amorphous W73Si19Ga8 oxide by ML-r²SCAN+rVV10 (remark: a learned potential made the glass) => formation energy -2.31 eV/atom
a-Sb60In17S12Te11 by ML-r²SCAN+rVV10 (remark: a learned potential made the glass) => formation energy -0.06 eV/atom
a-Al2O3–HfO2–La2O3 (44.4 mol% Al2O3, 51.9 mol% HfO2, 3.7 mol% La2O3) by ML-r²SCAN+rVV10 (remark: a learned potential made the glass) => formation energy -3.45 eV/atom
amorphous W68As32 oxide by ML-r²SCAN+rVV10 (remark: a learned potential made the glass) => formation energy -2.00 eV/atom
amorphous B74H26 at 2.133 g/cm³ by ML-r²SCAN+rVV10 (remark: a learned potential made the glass) => formation energy 0.15 eV/atom
Ni72Mo15La13 amorphous alloy by ML-r²SCAN (remark: a learned potential made the glass) => formation energy -0.01 eV/atom
a-Se85P11Hf4 by ML-r²SCAN+rVV10 (remark: a learned potential made the glass) => formation energy -0.03 eV/atom
a-Se48Te33Sb19 by ML-r²SCAN+rVV10 (remark: a learned potential made the glass) => formation energy -0.02 eV/atom
a-N42Si58 (2.550 g/cm3) by ML-r²SCAN+rVV10 (remark: a learned potential made the glass) => formation energy -0.66 eV/atom
amorphous La87Hf13 oxynitride with 30% N by ML-r²SCAN+rVV10 (remark: a learned potential made the glass) => formation energy -2.98 eV/atom
amorphous Sn51Ca36In13 oxide by ML-r²SCAN+rVV10 (remark: a learned potential made the glass) => formation energy -2.20 eV/atom
a-Zr43N23Ti17Mg17 by ML-r²SCAN (remark: a learned potential made the glass) => formation energy -0.67 eV/atom